| Crystal | Symmetry | Method | Result |
|---|---|---|---|
| Rh6Pt4Pd3Mo2Sr3 | Cmcm | ML-r2SCAN | resistivity times mean free path along worst axis 36.1 ×10⁻¹⁶ Ω m² |
| LiSb | Cmcm | ML-r2SCAN+rVV10 | colour CIELAB (L*) 79.5 |